Machine-learning estimates, not calculations

1. orthorhombic perovskite-type NaTaO₃(120) with an Ag(001) overlayer: ML-r2SCAN+rVV10 (remark: this method failed a lab check: a work of adhesion's change between two substrates) ideal work of separation 0.54 J/m²
2. Pm-3m LaSn3(111) on P63/mmc AuSn(10-10): ML-r2SCAN+rVV10 ideal work of separation 1.27 J/m²
3. Pnma CaZrO3(010) on Fd-3m MgAl2O4(100): ML-r2SCAN+rVV10 ideal work of separation 2.29 J/m²
4. Pm-3m LuMg(110) on Fd-3m Ge(100): ML-r2SCAN+rVV10 (remark: this method failed a lab check: work of separation) ideal work of separation 2.42 J/m²
5. tetragonal YSi₂(001) on top of K₂PtCl₄(111): ML-r2SCAN+rVV10 (remark: this method failed a lab check: work of separation) ideal work of separation 0.38 J/m²
6. P4/nmm TaMoN(001) on R-3m SrSn2As2(0001): ML-r2SCAN+rVV10 ideal work of separation 0.81 J/m²
7. Y₂BiO₂(001) on top of CaCl₂(110): ML-r2SCAN+rVV10 (remark: this method failed a lab check: work of separation) ideal work of separation 0.69 J/m²
8. P6/mmm TiB2(10-11) on P21/m Nb2Se3(10-1): ML-r2SCAN+rVV10 ideal work of separation 1.17 J/m²
9. Fm-3m VN(100) on C2/c SrAl4O7(100): ML-r2SCAN+rVV10 (remark: this method failed a lab check: work of separation) ideal work of separation 0.78 J/m²
10. NiGe(101) on top of Cr₂AlC(10-10): ML-r2SCAN+rVV10 ideal work of separation 2.34 J/m²
11. I-42m Ag2BaGeS4(001) on Pn-3m Ag2O(100): ML-r2SCAN+rVV10 ideal work of separation 1.37 J/m²
12. Cmcm Pd3Te2(010) on Fm-3m Au(110): ML-r2SCAN+rVV10 ideal work of separation 1.99 J/m²